compound  space group  system  method  remark  result
cubic magnesium fluoride  Pa-3  substitutional S impurity at the F site  an ML model of the study of a defect (r2SCAN, against HSE06's band edges)  further charges may be stable  defect's formation energy in mid-gap, under the growth that favours it 3.91 eV
Ti-terminated Ti5Si3(10−11) covered by Al(001)  -  -  ML-r2SCAN+rVV10  this method failed a lab check  work of separation 2.99 J/m²
CsRbNa2Al4Si4  Pmma  -  ML-GGA-PBEsol  -  estimated band gap 0.00 eV
Li2TeO4  I4/mmm  O migration by the interstitial mechanism, path: the easiest  ML-HSE06 on a learned potential's paths  -  migration barrier 0.94 eV
TaCo6Be  Fm-3m  (111) surface  ML-r²SCAN  -  surface energy 2.34 J/m²
monoclinic Li5YBa2S6 (0 1 0) surface  C2/m  from the bulk band edges  ML-HSE  -  ionization energy 5.18 eV
Ti3AlC2(0001)/TiN(100), fit 2  -  -  ML-r2SCAN+rVV10  this method failed a lab check  work of separation 2.83 J/m²
monoclinic Zr3Hg2N4  C2/m  neutral N-site vacancy, N-rich regime  ML-r²SCAN  -  formation energy 1.99 eV